Machine-learning estimates.

Calculations on amorphous Si73Ta27 oxynitride with 23% N with an ML model of a learned potential yield a density of 3.9 g/cm3. With ML-r²SCAN on a learned potential's paths, we obtain for Th vacancy migration in Rb2Th4SbO4(AsO4)5 (C2) (ion charge: 2, path: the easiest) a migration barrier of 2.5 eV. Calculations on the Ca2BeMg3P4(001) surface (C2/m) with an ML model of the study of adsorption in HSE06 (starting from r²SCAN's structures) yield a CO adsorption energy (HSE06) of -0.5 eV. With ML-r2SCAN, we obtain for the (102) surface of Ti3NbGe2 (Amm2) an adsorption energy of H2O calculated with the r²SCAN functional of -1.3 eV. With ML-r²SCAN+U, we obtain for Zr4Te3MnO12 (P-1) (remark: without LO-TO splitting) a top zone-centre optical mode of 727 1/cm. Calculations on glassy HfTiAlOx (Hf:Ti:Al = 44:28:28) with ML-r2SCAN (remark: a learned potential made the glass) yield a zero-frequency dielectric constant of 18. Calculations on La3GaO6 (Cmc2_1) (300 K) with ML-r2SCAN yield a lattice thermal conductivity κ_pure of isotopically pure material of 3 W/m-K. With ML-r²SCAN+rVV10 with HSE06 band edges, we obtain for hafnium (0001) on beryllium oxide (10−10) a φBn of 4.7 eV.